Estimates for ideal, clean interfaces

surrogate r2SCAN+rVV10 gives Zr9S2 (001) with a TiSi (210) overlayer a work of separation per unit area of 3.2 J m⁻². surrogate r2SCAN+rVV10 gives Pd2Si (11-21) with a PtCoO2 (0001) overlayer a work of separation per unit area of 5 J m⁻².